Estimated by a model fitted to DFT

Compound  Symmetry  Case  Functional  Migration barrier [eV]
SiC  F-43m  Nb migration by the vacancy mechanism, 3C, on C's site, paired with a vacancy of C, charge +1  ML-predicted HSE  6.04